Estimates, from a fitted model

For each compound: ML-estimated band gap [eV]; ML-estimated static dielectric constant
SrLiNdO3 (P-6), 5.2 18
CsYZn0.99Cd0.01Se3, 2.5 11
ytterbium gallium chromium oxide (Yb2GaCrO6), 2.8 17
trigonal CsTa3Si0.1Se1.9O12 (P-3m1, no. 164), 3.9 32
rubidium niobium molybdenum bromide (Rb3Nb1.97Mo0.03Br9), 1.2 7.9
BiFe2NdO6, 1.9 40
Na2SrGeTe4, 1.4 13
AsNaSe4Si, 2.1 13
cubic terbium zirconium oxide (Tb2Zr2O7) (Fm-3m, no. 225), 4.7 36
Sr0.1Ba1.9GdInSe5, 2.2 15
monoclinic SiGeS3 (P2_1/c, no. 14), 2.8 9
barium ruthenium oxide (BaRu2O6), 0.39 17
Ge0.17Te0.2Sr0.8Se0.83, 2.0 13
Te0.85S0.15, 0.62 32
Te2AuI0.95F0.05, 0.61 20
Mg0.2Mn0.8GeN2, 2.8 11